# Machine-learning estimates (not calculations)

Compound & Symmetry & System & Theory & Result \\
\hline
Li6MgCo2O10 & P-1 & - & ML-PBEsol+U & static permittivity 20.1 \\
NbO$_4$Y & P4$_1$2$_1$2 & for T = 300 K & ML-r2SCAN & isotopically pure lattice thermal conductivity 3.9 W/(m K) \\